Surrogate-model predictions

## zinc-blende InP, Ni_i interstitial beside a vacant P site
estimated HSE06 results
binding energy (positive if they attract) (v_P(+1) + Ni_i(+2) → v_P–Ni_i(+3)): 0.33 eV